Estimated by a model fitted to DFT

monoclinic HfO2, one P atom in place of a host Hf atom paired with In occupying one Hf site at nearest-neighbour distance by ML-estimated HSE06 (remark: shallow levels aren't counted) -> -2/-4 ionization level above the VBM 5.26 eV